Learned estimates of DFT results for known or invented materials (not simulated directly):

When amorphous Ge₃Sb₇ is calculated with an ML model of a learned potential, the ρ_mass is 5.60 g/cc.

When the ErSb/InGaP₂(001) metal-semiconductor junction is calculated with ML-r²SCAN with HSE06 band edges (remark: this method failed a lab check; 4f levels left out), the electron barrier height is 0.77 eV.

We ran ML-r2SCAN on the (001) facet of HfEuSmBiO₆ in P-1, triclinic and found that its surface energy γ is 0.69 J/m2.

When LiSnF₃ in P2₁/c, monoclinic is calculated with ML-r²SCAN+rVV10, the mh* is 2.60 m_0.